Estimated by a model fitted to DFT

tetragonal GeO2, Br_O substitution paired with F in place of one O atom | estimated HSE06 | binding energy (positive if they attract) (Fermi level at the conduction band's bottom): 0.08 eV
zinc-blende GaP (F-43m), Ge at a site normally held by Ga adjacent to F on the P sublattice | ML-estimated HSE06 | binding energy of the neutral pair: 1.42 eV
anatase TiO2, F_O substitution next to P on the O site | ML-predicted HSE06 | binding energy (positive if they attract) (between neutral defects): 1.53 eV
β-Si3N4 (P63/m), Be replacing a Si atom paired with an O atom at an interstitial site | surrogate HSE06 | complex binding energy for total charge -1: 1.26 eV
α-quartz silicon(IV) oxide (P3221, #154), interstitial vanadium complexed with interstitial Li | ML-estimated HSE06 | binding energy (> 0 is attractive) for neutral defects: 2.73 eV
c-silicon, manganese in an interstitial position next to vanadium in an interstitial position | estimated HSE06 | binding energy (positive if they attract) (Mn_i(+1) + vanadium_i(+1) → Mn_i–vanadium_i(+2)): 0.64 eV
monoclinic HfO2, one Cu atom in an interstitial position directly beside a single O vacancy | estimated HSE06 | binding energy for v_O(+2) + Cu_i(+1) → v_O–Cu_i(+3): 0.26 eV
4H-SiC, nearest-neighbor pair of a F interstitial and a C vacancy | estimated HSE06 | binding energy (positive if they attract) (v_C(0) + F_i(-1) → v_C–F_i(-1)): 1.97 eV